# Predictions of a model fitted to DFT for known or invented materials

Calculations on the (103) tetragonal WTa₇Si₁₆ surface [No. 139] with ML-r²SCAN yield a DFT-r2SCAN adsorption energy of atomic hydrogen of -0.5 eV.

With ML-r²SCAN, we obtain for the (112) monoclinic Cu₇TlGe₈O₈N₈ surface [No. 8] a DFT-r2SCAN adsorption energy of atomic sulfur of -0.8 eV.

With an ML model of the study of adsorption in HSE06+D4 (starting from r²SCAN+rVV10's structures), we obtain for the (100) surface of BeTe [F-43m] a CO adsorption energy (HSE06+D4) of -0.8 eV.

Calculations on the (001) monoclinic Sn₃Pd₇ surface [No. 12] with ML-r²SCAN yield a DFT-r2SCAN adsorption energy of atomic oxygen of 1.5 eV.

With ML-r²SCAN, we obtain for the (101̄0) hexagonal AlIn₃Ge₄Rh₄ surface [No. 193] a DFT-r2SCAN adsorption energy of atomic hydrogen of -0.3 eV.

Calculations on the (021) orthorhombic Zn₂SrBa₂ surface [No. 65] with ML-r²SCAN yield a DFT-r2SCAN adsorption energy of atomic hydrogen of -0.6 eV.

Calculations on the (010) surface of Mg2CdSe3 [Cc] with an ML model of the study of adsorption in HSE06 (starting from r²SCAN's structures) yield an adsorption energy E_ads of H at the HSE06 level of 1.7 eV.

Calculations on the (110) tetragonal TaRhO₄ surface [No. 109] with ML-RPBE yield an E_ads(H) from RPBE of -1.4 eV.

With an ML model of the study of adsorption in HSE06 (starting from r²SCAN's structures), we obtain for the (0001) trigonal Pt₄Sn₃Sc₆Y surface [No. 164] a HCOO adsorption energy (HSE06) of -3.2 eV.

With ML-RPBE, we obtain for the (101) tetragonal PtWTa₂ surface [No. 129] a RPBE Ead(OOH) of 2.1 eV.

Calculations on the (011̄1) trigonal Ti₂C surface [No. 164] with ML-RPBE yield an E_ads(H) from RPBE of -1.2 eV.

With ML-RPBE, we obtain for the (010) orthorhombic NiTa₄P surface [No. 26] a RPBE Ead(OH) of -1.8 eV.

Calculations on the (100) cubic TmTb₆Se₈ surface [No. 225] with an ML model of the study of adsorption in HSE06+D4 (starting from r²SCAN's structures) yield an adsorption energy ΔE_N calculated with HSE06+D4 of 0.1 eV.

Calculations on the (213̄1) hexagonal TiScSb surface [No. 189] with an ML model of the study of adsorption in HSE06+D4 (starting from r²SCAN's structures) yield an adsorption energy ΔE_S calculated with HSE06+D4 of -3.9 eV.

With ML-r²SCAN, we obtain for the (111) tetragonal SnCaTe₂ surface [No. 123] a DFT-r2SCAN adsorption energy of atomic oxygen of 0.9 eV.

With an ML model of the study of adsorption in HSE06+D4 (starting from r²SCAN's structures), we obtain for the (110) cubic MgSe surface [No. 216] an OH adsorption energy (HSE06+D4) of 0.9 eV.